A fitted model's guesses for known or invented materials.

compound & functional & remark & ideal work of separation [J m⁻²] \\
\hline
Al3Sc(111) on N-ended Ta2N(0001) (ε-Fe2N structure) & ML-r²SCAN+rVV10 & this method failed a lab check & 2.6 \\
Co (0001) deposited on wolframite-structured ZnWO4 (010) & ML-r²SCAN+rVV10 & this method failed a lab check & 1.1 \\